Estimates, from a fitted model

For each compound: ML-estimated bulk modulus [GPa]; ML-estimated formation enthalpy [eV/atom]
DyO2 180 -3.36
Mo<sub>5</sub>P<sub>3</sub> 240 -0.53
scandium monoxide 170 -3.18
K4SnO3 27 -1.52
B10O12(SO4)3 35 -2.20
BaNiC<sub>2</sub>O<sub>6</sub> 72 -2.01
Tl2In6Te3Se9 23 -0.53
YMn0.19Ga0.81O3 180 -3.11
NiSTe 64 -0.31
O<sub>0.6</sub>S<sub>0.4</sub> 10 -1.07
Zr<sub>1.53</sub>Ni<sub>2</sub>Sn<sub>1.47</sub> 140 -0.65
Sr<sub>0.3</sub>Ca<sub>0.7</sub>O<sub>2</sub> 90 -2.23
C<sub>6</sub>Br<sub>6</sub> 12 0.10
Sn<sub>2</sub>Ag<sub>9</sub>V<sub>3</sub>Sm<sub>2</sub>O<sub>19</sub> 90 -1.69
MoSnO<sub>4</sub> 200 -1.94
CaBaGe 32 -0.65
Sr2Ta6S21Te2 41 -1.02
Eu2Pt2O7 200 -2.00
Au<sub>2</sub>PbLi<sub>2</sub>I<sub>8</sub>Br<sub>2</sub> 16 -0.56
Nb<sub>2</sub>Hg<sub>2</sub>O<sub>7</sub> 130 -1.97
Mo<sub>4</sub>LaSb<sub>12</sub> (Im-3) 90 -0.24
Cr<sub>0.21</sub>Sb<sub>1.79</sub>S<sub>3</sub> 30 -0.34
Ga<sub>3</sub>Al<sub>5</sub>Dy<sub>2</sub>BaO<sub>16</sub> 140 -3.24
CoZn 150 -0.11